These calculated values have been blurred a little, so none is exact.

Entry for a F–C defect pair (F_O–C_O) in cubic indium oxide: approximate r²SCAN metastable (2+/3+) defect level above the top of the valence band = 1.59 eV.
The approximate HSE06 value of the migration barrier E_m in the [0 0 1] direction for Fe migration by the interstitial mechanism in ZrSiO4 (I41/amd, zircon-type, charge 0, unpaired electrons: 2) is about 0.35 eV.
Our approximate r2SCAN+rVV10 with HSE06 band edges estimate of the conduction band offset ΔE_c (positive if lower in the substrate) for a film of RbNdS2(10-14) on cubic PbTiO3(100) (remark: 4f levels left out) is 0.94 eV.
In approximate r2SCAN+rVV10 with HSE06 band edges, the valence band offset ΔE_v (positive if lower in the top layer) associated with monolayer PbI2 stacked on monolayer PtSSe (remark: this method failed a lab check: barrier for holes) is about 0.7 eV.
For the conduction band offset ΔE_c (positive if lower in the substrate) for a film of Ba2ZnSb2(010) on ZnP2(001), the approximate r2SCAN+rVV10 with HSE06 band edges value is -0.72 eV.
The approximate HSE06 number for the (0/+) defect level above the top of the valence band of a H–Y defect pair (H_i–Y_Zr) in monoclinic zirconia is about 0.5 eV.
Method: approximate r²SCAN; property: conduction band offset ΔE_c (positive if lower in InP); structure: the In0.5Al0.5As-on-InP(001) heterointerface; value: 0.30 eV.
For the valence band offset ΔE_v (positive if lower in the top layer) for monolayer Mo0.75W0.25Se2 stacked on monolayer ZrNBr (remark: this method failed a lab check: barrier for holes), the approximate r2SCAN+rVV10 with HSE06 band edges value is -1.7 eV.
The approximate r²SCAN grain boundary segregation energy per defect for a Σ3(111) Rh GB with S inserted in cavity 1 is about -0.1 eV.
For Bi2Se3 on GaS, the conduction band offset ΔE_c (positive if lower in the bottom layer) at the approximate r2SCAN+rVV10 with HSE06 band edges level of theory is -1.62 eV.
As for a N–F defect pair (N_O–F_O) in cubic scandium oxide, the lowest obtained energy ΔE_min at 4.48 Å defect spacing and charge 0, measured from the closest-pair configuration with approximate r²SCAN comes out at about 0.21 eV.
The value we adopt for the approximate r²SCAN association energy for (C_O–F_O)^{•••••} formed from C_O^{••••} + F_O^{•} (isolated defects minus complex) of C on O's site next to F on O's site in beta-Ga2O3 (C2/m) (remark: C_O–F_O(+5) may not be converged) is about -1.21 eV.
The approximate r2SCAN+rVV10 with HSE06 band edges functional places the conduction band offset ΔE_c (positive if lower in the bottom layer) for WSTe on PtSe2 at 0.9 eV.
Here the valence band offset ΔE_v (positive if lower in the substrate) for a film of Pb2O3(10-2) on PbZrO3(011) is given by approximate r2SCAN+rVV10 with HSE06 band edges as about 0.59 eV.
For the valence band offset ΔE_v (positive if lower in the second layer) for Zn0.0625Cd0.9375Te/CdSe0.1875Te0.8125 on Hg0.5625Cd0.4375Te(001), the approximate HSE06 + SOC value is 0.12 eV.
Property: work of separation W_sep; system: Ti2O(10-10) on a FeSi2(201) substrate (remark: this method failed a lab check: work of separation); approximate r2SCAN+rVV10 value: 5.0 J/m².
For a system consisting of a film of Ba2MgWO6(100) on Si(100), the approximate r2SCAN+rVV10 with HSE06 band edges valence band offset ΔE_v (positive if lower in the substrate) is -2.82 eV.
